Surrogate-model predictions for real and hypothetical materials

cubic spinel In5CuS8 by ML-r2SCAN -> electron band mass 0.13 m_0